# A fitted model's guesses for materials that may not exist (not first-principles results)

* Sr₂Mg₃Pd₂ [C2/m]: ML-DFT-r2SCAN resistivity times mean free path along best axis 14.9 ×10⁻¹⁶ Ω m²
* Rh₂PtTa [Fmmm]: ML-DFT-r2SCAN resistivity times mean free path along best axis 11.7 ×10⁻¹⁶ Ω m²
* AlSb₅ [C2/m]: ML-DFT-r2SCAN resistivity times mean free path along best axis 18.1 ×10⁻¹⁶ Ω m²
* CaNi₂Zn₂ [Pmmn]: ML-DFT-r2SCAN resistivity times mean free path along best axis 11.7 ×10⁻¹⁶ Ω m²